Surrogate-model predictions

According to ML-estimated HSE06, sulfur replacing a silicon atom beside fluorine replacing a germanium atom in SiGe, ordered as zinc blende (the real alloy is random) has a reaction energy gain for F_Ge(+1) + S_Si(0) → F_Ge–S_Si(+1) of 2.32 eV. At the surrogate HSE06 level, the Lu_Ga substitutional defect with the Fe-on-Ga substitution as its nearest neighbour in monoclinic Ga2O3 (remark: shallow levels aren't counted) shows a ε(+1/0) measured down from the conduction band edge of 3.42 eV. At the ML-predicted HSE06 level, the Mo_In-Cu_i pair in zinc-blende InP (F-43m) shows a binding energy for E_F pinned at the valence band's top of -0.74 eV. According to ML-estimated HSE06, B on Ge's site next to interstitial Fe in α-quartz GeO2 (P3121) has a pair binding energy for a Fermi level at the host's own trapped hole's level of 0.94 eV. At the estimated HSE06 level, substitutional Cl on the C sublattice paired with a Cu interstitial in C (Fd-3m) shows a binding energy in the neutral charge state of 3.27 eV. According to surrogate HSE06, a nearest-neighbor pair of a V_Ga vacancy and Mg in place of one Ga atom in wurtzite GaN (remark: shallow levels aren't counted) has a E_C − ε(-1/-2) of 1.44 eV. At the surrogate HSE06 level, a Ca_Mo substitution paired with O on the S site in bulk 2H-MoS2 (remark: shallow levels aren't counted) shows a transition level below conduction band (0/-1) of 1.12 eV. According to estimated HSE06, Mg on Hf's site next to interstitial Na in monoclinic HfO2 has a fixed-charge binding energy for Mg_Hf(0) + Na_i(+1) → Mg_Hf–Na_i(+1) of 0.57 eV. According to ML-estimated HSE06, a single Li interstitial paired with one N atom in place of a host O atom at nearest-neighbour distance in A-La2O3 has a pair binding energy at total charge 0 of 0.31 eV. According to ML-HSE06, the 1NN complex of an extra Cu atom between lattice sites with a single Si atom replacing Al in alpha-Al2O3 (R-3c) (remark: shallow levels aren't counted) has a +4/+3 ionization level above the VBM of 0.43 eV. At the ML-predicted HSE06 level, the nearest-neighbour pair of the Si_i defect and substitutional P on the Si site in silicon shows a binding energy (positive if they attract) (between neutral defects) of 1.24 eV. According to ML-HSE06, substitutional Hf on the Zn sublattice next to a Mn_i interstitial in sphalerite (ZnS) (remark: shallow levels aren't counted) has a ε(+2/+1) above the valence band maximum of 1.88 eV. At the ML-predicted HSE06 level, an As_Zr substitution next to C on the O site in monoclinic ZrO2 shows a fixed-charge binding energy (q = -3) of 0.44 eV. At the estimated HSE06 level, a nearest-neighbor pair of substitutional Sn on the Ga sublattice and Mn on the In site in InGaZnO4 (P2/m) (an ordered alloy) shows a reaction energy gain for Mn_In(0) + Sn_Ga(+1) → Mn_In–Sn_Ga(+1) of 0.05 eV. At the ML-HSE06 level, the K_Ca substitutional defect with a vacancy on the Ca sublattice as its nearest neighbour in fluorite CaF2 (remark: shallow levels aren't counted) shows a -1/-2 charge-state transition energy above the VBM of 2.4 eV. According to ML-HSE06, a Mg_B substitution beside a Hf_B substitution in BN (F-43m) (remark: shallow levels aren't counted) has a transition level for 0/-1 relative to the VBM of 5.47 eV. At the surrogate r2SCAN level, Fe migration by the vacancy mechanism in TiO2 (P42/mnm) (rutile, on Ti's site, paired with a vacancy of Ti, charge 0) shows an energy barrier for diffusion (excluding formation) of 1.86 eV. At the estimated HSE06 level, one Re atom in place of a host C atom next to Br on the Si sublattice in 4H-SiC (P63mc) (remark: shallow levels aren't counted) shows a +1/0 ionization level above the VBM of 2.06 eV. According to ML-predicted HSE06, the nearest-neighbour pair of Ta substituting for Al and a single Ca atom replacing Al in wurtzite AlN has a binding energy with pair and constituents neutral of 4.08 eV. At the ML-HSE06 level, Ta on Hf's site next to Ta on Zr's site in HfZrO4 (Pc) (an ordered alloy) shows a binding energy in the neutral charge state of 0.37 eV. According to estimated r2SCAN, Au migration by the interstitial mechanism in ZnO (P63mc) (wurtzite, charge -1) has an activation energy for migration of 0.95 eV. According to surrogate HSE06, the first-neighbour pair formed by the Te-on-O substitution and one Sn atom in place of a host Sr atom in tetragonal SrTiO3 has an association energy for Sn_Sr(+2) + Te_O(+6) → Sn_Sr–Te_O(+8) of -0.02 eV. According to ML-estimated HSE06, the Te_Se-Zn_W pair in 2H-WSe2 (P63/mmc) has a binding energy (Fermi level at mid-gap) of 0.21 eV. At the ML-predicted HSE06 level, B in place of one Si atom paired with Hf substituting for Si in alpha-quartz SiO2 shows a binding energy for B_Si(-1) + Hf_Si(0) → B_Si–Hf_Si(-1) of 0.31 eV. According to estimated HSE06, migration of interstitial As in ZnTe (F-43m) (zinc-blende, charge +2) has an activation energy for migration of 0.7 eV. According to estimated HSE06, Sb on Si's site next to Zn on Si's site in zircon (ZrSiO4) (remark: shallow levels aren't counted) has a +2/+1 charge-state transition energy above the VBM of 0.22 eV. According to ML-HSE06, the H_i defect adjacent to the Al_In substitutional defect in bixbyite In2O3 (Ia-3) has a binding energy (Fermi level at the host's own trapped hole's level) of -0.07 eV. At the surrogate HSE06 level, Cl on As's site next to interstitial F in zinc-blende GaAs shows a complex binding energy for total charge +1 of 1.15 eV. According to surrogate HSE06, a Te_As substitution next to interstitial Be in CuAu-I ordered InGaAs2 (an ordered alloy) has a binding energy for all-neutral constituents of -0.31 eV.